Estimated by a model fitted to DFT

Task: estimate the ML-predicted r2SCAN+rVV10 result for spinel MgSc2S4(110)/tetragonal AlInAs2(100) [zincblende (110)].
Answer: work of separation 0.84 J/m²